Estimates, from a fitted model

This thesis concerns Zn₄Li₅K₃B₄O₁₄, which has an ML-estimated band gap energy of 6.58 eV.